# Neural-network predictions for possibly hypothetical materials

compound & space group & functional & electrical resistivity at 300 K [uOhm cm] \\
\hline
lanthanum zirconium carbide LaZr$_{6}$C$_{8}$ & Fm-3m & ML-r2SCAN & 30 \\
Ti$_{2}$CSb & R-3m & ML-r2SCAN & 25 \\
LiBa2O & Cmme & ML-r2SCAN & 40 \\
TiCr$_{2}$FB$_{4}$ & P-6m2 & ML-r2SCAN & 39 \\
zirconium gold carbide Zr$_{3}$Au$_{2}$C$_{2}$ & R-3m & ML-r2SCAN & 33 \\
strontium aluminum silicide SrAl$_{3}$Si & I4mm & ML-PBEsol + spin-orbit coupling & 21 \\
TmZnSn & P63/mmc & ML-r2SCAN & 26 \\
Al$_{26}$Ga$_{6}$Bi$_{6}$Rh$_{3}$ intermetallic & Pa-3 & ML-PBEsol + spin-orbit coupling & 56 \\
Re$_{12}$Ta$_{21}$Si$_{2}$B$_{24}$ & P31m & ML-PBEsol & 42 \\
Ti$_{2}$PSe$_{2}$ & R-3m & ML-PBEsol & 48 \\
Pd$_{2}$CuIn intermetallic & P4/mmm & ML-r2SCAN & 6 \\
RhCu$_{5}$ intermetallic & Cmmm & ML-r2SCAN & 6 \\